ML-r²SCAN gives V3AsN (space group Cmcm) an interband contribution to ε2 at 2 eV of 23.1. ML-r²SCAN predicts that tetragonal YTi₄Si₁₇Ge₂ (space group No. 119) has an interband contribution to ε2 at 2 eV of 27.6. ML-r²SCAN predicts that hexagonal SrNi₄Ga₆ (space group No. 187) has an interband contribution to ε2 at 2 eV of 15.4. ML-r²SCAN gives orthorhombic IrGe (space group No. 63) an interband contribution to ε2 at 2 eV of 14.6. ML-r²SCAN predicts that CaLaRu8C2 (space group P-3m1) has an interband contribution to ε2 at 2 eV of 25.9. ML-r²SCAN gives cubic ScPdZnAl (space group No. 216) an interband contribution to ε2 at 2 eV of 13.1. ML-r²SCAN predicts that Ag2TaGe5 (space group I4/mmm) has an interband contribution to ε2 at 2 eV of 32.8. ML-r²SCAN gives cubic Ra₅Ga₂NiPd₄ (space group No. 215) an interband contribution to ε2 at 2 eV of 12.7.